Rough figures, taken from calculations and perturbed at random

{"formula": "sapphire (Al2O3)", "case": "(Cl_O + N_O) complex", "xc": "approximate DFT-HSE06", "association energy (positive = bound) for neutral defects [eV]": 5.82}